Values estimated by a neural network for known or invented materials

ML-r²SCAN+rVV10 run on amorphous N85Ti15 oxide (remark: a learned potential made the glass) finished: elastic modulus (E) = 41 GPa
ML-r2SCAN meta-GGA run on NbGa [I4/mmm] finished: intraband plasma frequency = 3.5 eV
ML-r2SCAN meta-GGA run on Ti3AlZn2SiB7 [R-3m] finished: estimated Eg = 0.0 eV
ML-r2SCAN meta-GGA run on InBiO3 [R3c], neutral point defect V_O, O-rich finished: energy of formation = 4.0 eV